# Neural-network predictions for known or invented materials (not calculations)

Cs2KGa9 (space group I-4m2) was studied in ML-DFT-r2SCAN, where its largest longitudinal g equals 7 mV m/N. Within ML-DFT-r2SCAN, Ba2MnZrSe5 (space group Cmc21) is found to have a largest longitudinal g of 79 mV m/N. ZnAl₂GeN₄ (space group I4̄2m) was studied in ML-DFT-r2SCAN, where its largest longitudinal g equals 16 mV m/N. Within ML-DFT-r2SCAN, Zn₂SiGeP₄ (space group I4̄) is found to have a largest longitudinal g of 5 mV m/N.